Predictions of a model fitted to DFT for known or invented materials:

B3 Ga17 In3 P24 Tm1 [No. 1]
functional: ML-r²SCAN
r2SCAN-calculated ε_inf: 9.8

a-SiO₂/a-HfO₂ (oxide layer: 75% Sm + 25% Mg)
functional: ML-r²SCAN
remark: a learned potential made the glass; this method failed a lab check; the HfO2 is largely crystalline
threshold-voltage change (ΔV_TH): -0.477 V

Y4Si12O5 [P-3m1], (10-12) surface
functional: ML-r²SCAN
IP: 4.18 eV

Sc₀.₄₈Hf₀.₃₈Ti₀.₁₄O₁.₁₅₃N₀.₄₀₅ glass
functional: ML-r²SCAN with HSE06's shift
remark: a learned potential made the glass; this method failed a lab check
estimated optical band gap (Tauc): 3.48 eV

Ca3 O12 Pt4 Ra1 [No. 6]
functional: ML-HSE
ε_∞: 5.46

Fm-3m Ag(111) on P21/m ZrS3(001)
functional: ML-r²SCAN+rVV10 with HSE06 band edges
remark: this method failed a lab check
electron injection barrier: 0.21 eV

HfO₂/Ni₃Nb interface
functional: ML-r²SCAN
remark: a learned potential made the glass
unrelaxed interfacial separation energy per unit area: 2.35 J/m^2

Ac1 Cu1 Se6 Tl2 Zn3 [No. 14]
functional: ML-GW (G₀W₀@HSE06)
estimated E_gap: 2.17 eV

single-layer α-In₂Se₃ (tetrahedral In down)/TiN(110)
functional: ML-r²SCAN+rVV10 with HSE06 band edges
remark: this method failed a lab check
electron injection barrier: 0.26 eV

CaRh2B2 [Fddd], (011) surface
functional: ML-r²SCAN+rVV10
work function: 3.47 eV

cubic Ba₂MgWO₆(110) grown on cubic YbIn(110)
functional: ML-r²SCAN+rVV10
remark: this method failed a lab check
W_sep: 1.59 J/m^2

ordered K₁.₅Li₀.₅Sb₃Se₄ [No. 2], Va_Se[0] center, Se-rich conditions
functional: ML-r²SCANh
E_form: 1.46 eV

F6 Hg2 La1 [No. 12], (010) surface
functional: ML-r²SCAN
work function: 5.64 eV

C10 Sb2 Zn3 Zr14 [No. 164]
functional: ML-r²SCAN
α_V/3 at room temperature: 7.7 ppm/°C

Bi1 Mn3 Pd6 [No. 11]
functional: ML-r²SCAN
free-carrier plasma frequency: 2.80 eV

Ba1 F1 Ni1 O4 V1 [No. 15]
functional: ML-r²SCAN
ε_∞: 3.84

Cd2 Hg1 O4 Sr1 [No. 31]
functional: ML-r²SCAN
modulus of elasticity in shear: 14.2 GPa

Ga3 Ho4 Pt1 [No. 164]
functional: ML-r²SCAN
resistivity ρ at 300 K: 85 micro-ohm cm

Fr3 O4 Ta1 [No. 15], Va_O[0] center, O-rich conditions
functional: ML-r²SCAN
E_form: 5.55 eV

Br dissolved in Ti at 600 K
functional: ML-r²SCAN
segregation free energy at grain boundaries (ΔF_seg): -0.54 eV

Cr1 O13 Zr5 [No. 14]
functional: ML-HSE
ε_∞: 4.91

(Ga₂O₃)₀.₄₃₉(ZnO)₀.₃₀₂(WO₃)₀.₂₅₉ glass
functional: ML-r²SCAN
remark: a learned potential made the glass
total dielectric constant (electronic + ionic): 11.2

LaScO3/KTaO3 on BaHf0.75Ti0.25O3(001)
functional: an ML model of a dielectric-dependent hybrid + SOC
remark: this method failed a lab check
conduction band offset (KTaO₃ relative to LaScO₃): -2.40 eV

Al1 N5 Ti3 [No. 2]
functional: ML-r²SCAN
conduction-band effective mass: 0.78 m_e

ZrCuGa5 [P4/mmm]
functional: ML-r²SCAN
formation enthalpy: -0.26 eV/atom

In0.3125Ga0.6875As/CdS0.9375Te0.0625 on In0.5Al0.5As(001)
functional: ML-HSE06 + SOC
remark: this method failed a lab check
valence band offset (In₀.₃₁₂₅Ga₀.₆₈₇₅As relative to CdS₀.₉₃₇₅Te₀.₀₆₂₅): 1.11 eV

(TiO₂)₀.₆₇₅(B₂O₃)₀.₂₂₅(Al₂O₃)₀.₀₉₉ glass
functional: ML-r²SCAN
remark: a learned potential made the glass
total dielectric constant (electronic + ionic): 13.9

Sr3Cd3Si4O14 [C2/c]
functional: ML-G0W0 with spin-orbit coupling
estimated E_gap: 5.59 eV

single-layer SnS₂/Cu(110)
functional: ML-r²SCAN+rVV10 with HSE06 band edges
remark: this method failed a lab check
electron injection barrier: 0.56 eV

Pd2 Ru1 Y3 [No. 123]
functional: ML-r²SCAN
modulus of elasticity in shear: 39.3 GPa

Li7 O6 Sb1 [No. 146]
functional: ML-r²SCANh
static relative permittivity: 9.4

Ba1 F1 S2 Sc1 [No. 129], (112) surface, from the bulk band edges
functional: ML-r²SCAN
IP: 5.29 eV